# Values estimated by a neural network (not calculations)

TcCoBr6 (space group C2) by ML-r²SCAN => bandwidth of the spin-wave dispersion 26 meV
Cr3Y (space group P-6m2) by ML-r²SCAN => volume per atom 18 Å³ per atom
Zn3Cu3Ag2Ge (space group P4_1) by ML-r²SCAN => elastic constant C66 35 GPa
Zr4Cu3P8 (space group P-4m2) by ML-r²SCAN => volume-specific absorption cross-section σ_abs/V of a small sphere in H₂O (700–1350 nm) 4.6 μm²/μm³